According to ML-vdW-DF3-opt2, Rb2Cl (P-3m1) has a calculated density of 2.14 g/cc. At the ML-r2SCAN meta-GGA level, TiCe2N4 (Imm2) shows a total magnetic moment per atom of 0.000 Bohr magnetons per atom.